1. Pm-3m VRh3(110) on I4/mmm ZrAl3(001): ML-r²SCAN+rVV10 shortest interfacial contact distance 2.42 Å
2. cubic PbTe(100)/tetragonal KN$_3$(112) interface: ML-r²SCAN+rVV10 shortest interfacial contact distance 2.78 Å
3. 1T'-MoTe$_2$(001)/tetragonal CuInSe$_2$(110) interface: ML-r²SCAN+rVV10 shortest interfacial contact distance 3.20 Å
4. F-43m AlP(110) on P42/nmc HfO2(100): ML-r²SCAN+rVV10 shortest interfacial contact distance 1.76 Å
5. hexagonal LaCu$_2$(10$\bar{1}$0)/1:2 ordered perovskite Ba$_3$MgNb$_2$O$_9$(01$\bar{1}$1) interface: ML-r²SCAN+rVV10 shortest interfacial contact distance 2.15 Å
6. tetragonal Sr$_2$Nb$_5$O$_9$(001)/cubic ScPtSb(100) interface: ML-r²SCAN+rVV10 shortest interfacial contact distance 2.14 Å
7. tetragonal CdGeAs$_2$(101)/monoclinic SrBi$_2$O$_4$(100) interface: ML-r²SCAN+rVV10 shortest interfacial contact distance 2.17 Å
8. fcc Ag(110)/cubic K$_2$O(111) interface: ML-r²SCAN+rVV10 shortest interfacial contact distance 3.08 Å
9. C2/m As2Te3(201) on I4/mcm Ba3TiS5(001): ML-r²SCAN+rVV10 shortest interfacial contact distance 2.44 Å
10. tetragonal Ag$_2$BaGeS$_4$(110)/orthorhombic SrCaGe(001) interface: ML-r²SCAN+rVV10 shortest interfacial contact distance 2.55 Å
11. trigonal MgCl$_2$(0001)/orthorhombic ZnSiN$_2$(010) interface: ML-r²SCAN+rVV10 shortest interfacial contact distance 3.15 Å
12. cubic NaF(100)/β-TeO$_3$(01$\bar{1}$2) interface, lattice match 2: ML-r²SCAN+rVV10 shortest interfacial contact distance 2.29 Å
13. hexagonal WSe$_2$(0001)/tetragonal AgGaS$_2$(110) interface: ML-r²SCAN+rVV10 shortest interfacial contact distance 3.33 Å
14. cubic InP(110)/cubic CaSe(100) interface, lattice match 2: ML-r²SCAN+rVV10 shortest interfacial contact distance 2.81 Å
15. cubic YB$_{12}$(111)/cubic PbTe(100) interface: ML-r²SCAN+rVV10 shortest interfacial contact distance 2.36 Å
16. cubic RbCl(110)/bcc W(110) interface: ML-r²SCAN+rVV10 shortest interfacial contact distance 2.57 Å
17. monoclinic ZrTe$_3$(001)/cubic HfO$_2$(111) interface: ML-r²SCAN+rVV10 shortest interfacial contact distance 3.36 Å
18. R-3m RbSmS2(0001) on C2/c BiVO4(010): ML-r²SCAN+rVV10 shortest interfacial contact distance 2.94 Å
19. Fm-3m Ir(100) on P-3m1 Mg3Sb2(10-11): ML-r²SCAN+rVV10 shortest interfacial contact distance 2.59 Å
20. hexagonal NdGa$_2$(10$\bar{1}$1)/orthorhombic Sr$_2$Ta$_2$O$_7$(010) interface: ML-r²SCAN+rVV10 shortest interfacial contact distance 2.22 Å
21. pyrite-type CuS$_2$(110)/orthorhombic Mo$_2$C(111) interface: ML-r²SCAN+rVV10 shortest interfacial contact distance 2.15 Å
22. monoclinic NbTe$_2$(10$\bar{1}$)/hexagonal Si$_3$N$_4$(10$\bar{1}$0) interface: ML-r²SCAN+rVV10 shortest interfacial contact distance 2.15 Å
23. monoclinic As$_2$Te$_3$(001)/trigonal SnSe$_2$(0001) interface: ML-r²SCAN+rVV10 shortest interfacial contact distance 3.22 Å
24. rhombohedral GeTe(11$\bar{2}$0)/tetragonal ZnF$_2$(101) interface: ML-r²SCAN+rVV10 shortest interfacial contact distance 2.18 Å
25. fcc Th(111)/hexagonal WC(10$\bar{1}$1) interface, lattice match 2: ML-r²SCAN+rVV10 shortest interfacial contact distance 2.58 Å
26. cubic InAs(110)/tetragonal BaTiO$_3$(110) interface: ML-r²SCAN+rVV10 shortest interfacial contact distance 2.18 Å
27. cubic RbF(100)/tetragonal TiAl$_3$(101) interface: ML-r²SCAN+rVV10 shortest interfacial contact distance 1.88 Å
28. P213 RuSi(100) on I41/a BaWO4(001): ML-r²SCAN+rVV10 shortest interfacial contact distance 1.88 Å
29. trigonal Se(10$\bar{1}$0)/orthorhombic Si$_2$N$_2$O(110) interface: ML-r²SCAN+rVV10 shortest interfacial contact distance 2.11 Å
30. Pnma NiSi(001) on Cmcm BaPdS2(110): ML-r²SCAN+rVV10 shortest interfacial contact distance 2.16 Å
31. Cmce CoGe2(110) on Cmcm Nb2B3(010): ML-r²SCAN+rVV10 shortest interfacial contact distance 2.36 Å
32. hexagonal NiAs(10$\bar{1}$0)/cubic PtP$_2$(110) interface: ML-r²SCAN+rVV10 shortest interfacial contact distance 2.26 Å